Estimates for ideal, clean interfaces

When a trigonal Ag₂F(011̄1)/hexagonal MoSe₂(0001) junction is calculated with estimated r2SCAN+rVV10 (remark: this method failed a lab check: work of separation), the work of interfacial separation is 0.72 J/m^2.
We ran estimated r2SCAN+rVV10 on a cubic Cs₂PbCl₆(111)/trigonal SnS₂(0001) junction and found that its work of interfacial separation is 0.21 J/m^2.
We ran estimated r2SCAN+rVV10 on a cubic MgAu(111)/orthorhombic TiB(101) junction and found that its work of interfacial separation is 3.23 J/m^2.
We ran estimated r2SCAN+rVV10 on a monoclinic NbAs₂(101̄)/cubic BAs(111)A junction (remark: this method failed a lab check: work of separation) and found that its work of interfacial separation is 1.47 J/m^2.
We ran estimated r2SCAN+rVV10 on a cubic LaS(100)/rhombohedral Ni₃Se₂(011̄2) junction and found that its work of interfacial separation is 1.27 J/m^2.
When a cubic Al(111)/trigonal SrMg₂N₂(0001) junction is calculated with estimated r2SCAN+rVV10 (remark: this method failed a lab check: work of separation), the work of interfacial separation is 1.3 J/m^2.
When a cubic V(110)/cubic Pb(111) junction is calculated with estimated r2SCAN+rVV10, the work of interfacial separation is 2.41 J/m^2.
When R-3m RbHoO2(10-11) on F-43m BeTe(110) is calculated with estimated r2SCAN+rVV10, the work of interfacial separation is 0.67 J/m^2.